Estimated by a model fitted to DFT

When Ti on Hf's site next to interstitial H in HfO2 in Pca21 is calculated with ML-hybrid DFT (HSE06) (remark: shallow levels aren't counted), the transition level above valence band (-2/-3) is 5.26 eV.